Output of a DFT surrogate for materials that may not exist

With ML-r2SCAN meta-GGA, we obtain for Y4CuBi (P21/m) an E-modulus of 67 GPa.
Calculations on SrPt6As4 (P-6m2) with ML-r2SCAN meta-GGA yield a C_abs/V of a small sphere in water (400–700 nm) of 16.0 μm²/μm³.
With ML-r2SCAN+rVV10, we obtain for In(101) on Pd2Si(0001) (Fe2P structure) (remark: this method failed a lab check) a W_ad (capped at 2γ_metal) of 1.03 J m⁻².
Calculations on SiRh4Pt5 (P4/mmm) with ML-r2SCAN meta-GGA yield a maximum Drude plasma frequency of 6.44 eV.
With ML-r2SCAN meta-GGA, we obtain for Sr6Co8Cu9Ni3Sn14 (Cm) a T_vis of a 10 nm film of 32.0 %.
With ML-r2SCAN meta-GGA, we obtain for NiB2Cd (Fm-3m) a reflectance at 550 nm of 50.2 %.
With ML-r2SCAN shifted to the HSE06 gap, we obtain for BaCu3O4 (Cmmm) a direct absorption coefficient at 589 nm of 0.0 per μm.
With ML-r2SCAN meta-GGA, we obtain for a neutral Cu vacancy in Ca10Cu4TeSe (I4/mcm) (Cu-rich) a formation energy without structural relaxation of 0.69 eV.